Machine-learning estimates, not calculations

According to ML-estimated HSE06, a substitutional germanium impurity at the carbon site next to a substitutional germanium impurity at the silicon site in 3C-silicon carbide (remark: shallow levels aren't counted) has an E$_{c}$ − ε(+/0) of 1.9 eV.